Estimated by a model fitted to DFT

The complex formed by interstitial Ga and Te substituting for O in beta-gallium oxide [C2/m, no. 12] was studied in ML-HSE06 (remark: shallow levels aren't counted), where its (+3/+1) transition level below the conduction band equals 0.61 eV.

Within surrogate HSE06, the complex formed by Ni at an interstitial site and Ga substituting for Zr in baddeleyite (zirconia) (remark: shallow levels aren't counted) is found to have a (+2/+1) double donor level below the conduction band of 3.95 eV.

The complex formed by Zn substituting for Mo and Sb substituting for Mo in 2H-molybdenum disulfide [P6_3/mmc, no. 194] was studied in surrogate HSE06 (remark: shallow levels aren't counted), where its (-1/-2) double acceptor level below the conduction band equals 0.73 eV.

The complex formed by Co at an interstitial site and Ge substituting for Y in cubic yttrium oxide [Ia-3, no. 206] was studied in ML-HSE06 (remark: shallow levels aren't counted), where its (+3/+2) triple donor level below the conduction band equals 3.55 eV.